Approximate values from a learned model for possibly hypothetical materials (not first-principles results)

We ran ML-r2SCAN+rVV10 with HSE06 band edges on rhombohedral TlSbTe₂(0001)/rhombohedral Al₄C₃(0001) and found that its Ev(TlSbTe₂) - Ev(Al₄C₃) is 0.84 eV.

When orthorhombic BaZnOS(010)/orthorhombic FeSe₂(010) is calculated with ML-r2SCAN+rVV10 with HSE06 band edges, the Ev(BaZnOS) - Ev(FeSe₂) is -1.42 eV.

We ran ML-r2SCAN+rVV10 with HSE06 band edges on orthorhombic Sr₃As₄(010)/orthorhombic Al₄CO₄(010) and found that its Ev(Sr₃As₄) - Ev(Al₄CO₄) is 3.22 eV.

We ran ML-r2SCAN+rVV10 with HSE06 band edges on rhombohedral Bi₄Te₃(101̄1)/cubic LaAlO₃(110) and found that its Ev(Bi₄Te₃) - Ev(LaAlO₃) is 3.02 eV.

When tetragonal GeO₂(110)/tetragonal TeO₂(110), coincidence cell 3 is calculated with ML-r2SCAN+rVV10 with HSE06 band edges, the Ev(GeO₂) - Ev(TeO₂) is -2.05 eV.

When R-3m KTbS2(10-14) on R-3m KErTe2(10-11) is calculated with ML-r2SCAN+rVV10 with HSE06 band edges (remark: 4f levels left out), the Ev(KTbS₂) - Ev(KErTe₂) is -1.04 eV.

We ran ML-r2SCAN+rVV10 with HSE06 band edges on hexagonal SrIn₂P₂(0001)/hexagonal BeO(101̄0) and found that its Ev(SrIn₂P₂) - Ev(BeO) is 4.50 eV.

We ran ML-r2SCAN+rVV10 with HSE06 band edges on hexagonal CdS(101̄0)/tetragonal LaOF(100), coincidence cell 2 and found that its Ev(CdS) - Ev(LaOF) is 1.22 eV.

We ran ML-r2SCAN+rVV10 with HSE06 band edges on monoclinic AlGa₃N₄(010) [wurtzite (11-20)]/rhombohedral ZrCl₂(0001) and found that its Ev(AlGa₃N₄) - Ev(ZrCl₂) is -1.89 eV.

When orthorhombic KCuO₂(010)/cubic GaSb(100), coincidence cell 2 is calculated with ML-r2SCAN+rVV10 with HSE06 band edges, the Ev(KCuO₂) - Ev(GaSb) is -1.99 eV.

We ran ML-r2SCAN+rVV10 with HSE06 band edges on R-3 CaMgC2O6(10-14) on R-3m KYS2(10-14) and found that its Ev(CaMgC₂O₆) - Ev(KYS₂) is -2.42 eV.

We ran ML-r2SCAN+rVV10 with HSE06 band edges on tetragonal FeF₂(101)/rhombohedral BiFeO₃(112̄0) and found that its Ev(FeF₂) - Ev(BiFeO₃) is 0.98 eV.

We ran ML-r2SCAN+rVV10 with HSE06 band edges on P-4m2 InGaP2(001) [zincblende (100)] on Pnnm FeSe2(101) and found that its Ev(InGaP₂) - Ev(FeSe₂) is 0.06 eV.

We ran ML-r2SCAN+rVV10 with HSE06 band edges on cubic RbMnF₃(100)/α-B₆O(0001) and found that its Ev(RbMnF₃) - Ev(B₆O) is -0.25 eV.

We ran ML-r2SCAN+rVV10 with HSE06 band edges on B1 MgO(100)/rhombohedral CsICl₂(123̄2) and found that its Ev(MgO) - Ev(CsICl₂) is 0.77 eV.

When cubic PbS(100)/cubic ZnSe(110) is calculated with ML-r2SCAN+rVV10 with HSE06 band edges, the Ev(PbS) - Ev(ZnSe) is 0.78 eV.

When tetragonal Ba₂ZrO₄(001)/tetragonal BaSe₃(001) is calculated with ML-r2SCAN+rVV10 with HSE06 band edges, the Ev(Ba₂ZrO₄) - Ev(BaSe₃) is 0.66 eV.

When tetragonal BiOI(001)/cubic ZrOS(100) is calculated with ML-r2SCAN+rVV10 with HSE06 band edges, the Ev(BiOI) - Ev(ZrOS) is -1.34 eV.

We ran ML-r2SCAN+rVV10 with HSE06 band edges on Fm-3m LiCl(100) on P4mm BaTiO3(100), fit 2 and found that its Ev(LiCl) - Ev(BaTiO₃) is -0.03 eV.

When trigonal CaMg₂N₂(0001)/cubic perovskite KTaO₃(110) is calculated with ML-r2SCAN+rVV10 with HSE06 band edges, the Ev(CaMg₂N₂) - Ev(KTaO₃) is 3.20 eV.

When tetragonal CuAlS₂(110)/hexagonal WSe₂(0001) is calculated with ML-r2SCAN+rVV10 with HSE06 band edges, the Ev(CuAlS₂) - Ev(WSe₂) is -1.14 eV.

When chalcopyrite MgGeP₂(001)/zinc-blende BN(110) is calculated with ML-r2SCAN+rVV10 with HSE06 band edges, the Ev(MgGeP₂) - Ev(BN) is 2.00 eV.

When cubic GaAs(110)/rhombohedral Ga₂O₃(011̄2) is calculated with ML-r2SCAN+rVV10 with HSE06 band edges, the Ev(GaAs) - Ev(Ga₂O₃) is 3.42 eV.

When hexagonal PrBr₃(101̄0)/cubic CaSe(100) is calculated with ML-r2SCAN+rVV10 with HSE06 band edges (remark: 4f levels left out), the Ev(PrBr₃) - Ev(CaSe) is -2.41 eV.